# Estimates from a network trained on simulations for possibly hypothetical materials

- SrSn0.25Ti0.75O3/Ba0.5Sr0.5ZrO3 interface, (001) orientation, at the in-plane lattice constant of SrTiO3: an ML model of a dielectric-dependent hybrid + spin-orbit coupling (remark: this method failed a lab check) electron barrier from SrSn0.25Ti0.75O3 into Ba0.5Sr0.5ZrO3 1.38 eV
- monoclinic Sc2Se11S4 (space group P21/m): ML-r2SCAN and r2SCAN+rVV10 static dielectric constant 10.2